ML-r²SCAN gives RbCa2ReN4 (Pmn21) a wavenumber of the most intense infrared band of 813 cm⁻¹. ML-r²SCAN predicts that NbFeSb (F-43m) has a wavenumber of the most intense infrared band of 277 cm⁻¹.